Properties predicted by machine learning for possibly hypothetical materials (not first-principles results):

Calculations on the interface between amorphous Si0.8Ba0.2O1.8 and indium phosphide with ML-r²SCAN with hybrid band edges (remark: a learned potential made the glass; this method failed a lab check) yield an electron barrier of 3.63 eV.

With an ML model of a dielectric-dependent hybrid with spin–orbit coupling, we obtain for the interface of NaxAg1−xNbO3 (x = 0.5) with potassium tantalate on a (001) CaTiO3 substrate (remark: this method failed a lab check) a hole barrier from the first layer into the second of 1.21 eV.

Calculations on Mn6Ga6MgPr4 in Im-3m with ML-r²SCAN, quasi-harmonic to first order yield a mean linear thermal expansion at 300 K by r2SCAN of 15.9 10⁻⁶/K.

With ML-r2SCAN meta-GGA, we obtain for Ga3YCaO7 in Cmm2 (remark: without LO-TO splitting) a highest zone-center phonon frequency of 802 cm⁻¹.

Calculations on a (102)-oriented Co3La6Te surface in P2_1/m with ML-r2SCAN meta-GGA yield an adsorption energy of H by r2SCAN of -0.92 eV.

With an ML model of a learned potential, we obtain for amorphous Si93V7 oxide a density of 2.21 g/cm³.

With ML-r²SCAN with HSE06 band edges, we obtain for Nb_Hf in HfMg2O4 in C2/m (in the growth that favours it most) (remark: further charges may be stable) a formation energy with Fermi level in mid gap of 0.28 eV.

With ML-r²SCAN+rVV10, we obtain for non-crystalline Sb16S48H36 (at.%) (remark: a learned potential made the glass) a density of 3.40 g/cm³.

With ML-r2SCAN meta-GGA, we obtain for Pd9Nb2Zr in I4/mmm a shear modulus of 83 GPa.

Calculations on a (001)-oriented AcSbTe3 surface in P2/m (from the bulk band edges) with ML-HSE06 hybrid DFT yield an ionization potential of 5.29 eV.

With ML-r²SCAN+rVV10 with HSE06 band edges, we obtain for a film of tetragonal pentaniobium trisilicide (110) on hexagonal lithium arsenide (10-11) (remark: this method failed a lab check) an electron barrier of -0.15 eV.

With ML-r2SCAN meta-GGA, we obtain for the (001) surface of Sc2O2Te in I4/mmm an ionization potential of 6.00 eV.

With ML-r²SCAN+rVV10 with HSE06 band edges, we obtain for 1L-WSSe (Se side down) supported on tantalum(110) (remark: this method failed a lab check) an electron barrier of 0.94 eV.

With ML-r2SCAN meta-GGA, we obtain for KAsSeO6 in P312 (remark: without LO-TO splitting) a highest zone-center phonon frequency of 738 cm⁻¹.

With ML-r²SCAN+rVV10 with HSE06 band edges, we obtain for P213 RuSi(100) on P63/mmc WSe2(0001) a valence offset (film less substrate) of 0.49 eV.

Calculations on PdAl2Nb3 in P4_132 with ML-r2SCAN meta-GGA yield a mean linear thermal expansion at 300 K of 7.4 ppm/K.

Calculations on Hg2Cd8MnF22 in P-1 with ML-r2SCAN meta-GGA yield an electronic permittivity of 2.85.

With ML-HSE06 hybrid DFT, we obtain for a (-111)-oriented Ga2Cs3BTe2S4 surface in P-1 (from the bulk band edges) an ionization potential of 4.84 eV.

Calculations on AuCu3Fe6Nb2 in Fddd with ML-r2SCAN meta-GGA yield a resistivity at 300 K of 35.5 μΩ cm.

Calculations on Li2Al20Fe3 in P42/m with ML-r2SCAN meta-GGA yield a predicted band gap of 0.00 eV.

Calculations on TaScO4 in C2/c with ML-r2SCAN meta-GGA (remark: without LO-TO splitting) yield a highest zone-center phonon frequency of 814 cm⁻¹.

With ML-r2SCAN meta-GGA, we obtain for Nb3FrO6 in R-3 a mean electron effective mass of 4.7 electron masses.

Calculations on V_O⁰ in Ti2SiGe9O24 in Cm (O-rich) with ML-r2SCAN meta-GGA yield a formation energy of 4.53 eV.

With ML-r2SCAN meta-GGA, we obtain for non-crystalline Si0.49Ta0.26Y0.25O1.22N0.523 (remark: a learned potential made the glass) a predicted gap with tail states of 2.89 eV.

With ML-HSE06 with spin–orbit coupling, we obtain for the interface of InxGa1−xAs (x = 0.3125) with In0.3125Al0.1875Ga0.5As on a (001) In0.375Ga0.625As substrate (remark: this method failed a lab check) an electron barrier from the first layer into the second of 0.23 eV.

Calculations on V_O⁰ in Sn5SrBa4O15 in P4/mmm (O-rich) with ML-r2SCAN meta-GGA yield a formation energy of 4.13 eV.

With ML-DD-RSH-CAM, we obtain for Sc_P in Sc2Sr3P4 in Pnnm (remark: further charges may be stable) a transition level above valence band (0/-1) of 1.42 eV.

With ML-r2SCAN meta-GGA, we obtain for Sc6ZnSn2 in P-62m a bulk modulus of 73 GPa.

With ML-r²SCAN+rVV10, we obtain for CdAg2SiTe3S in Cm a mean electron effective mass of 0.151 electron masses.

Calculations on a (131)-oriented ZrSc6N7 surface in C2/m with ML-r2SCAN meta-GGA yield a surface energy of 1.41 J/m².

Calculations on the Mg2Y/silicon(111) contact, with B segregated at the interface with ML-r²SCAN with HSE06 band edges (remark: this method failed a lab check) yield an electron barrier of 0.38 eV.

Calculations on SiAsN3 in Cc (at 300 K) with ML-r2SCAN meta-GGA yield an isotopically pure lattice thermal conductivity of 56 W/(m K).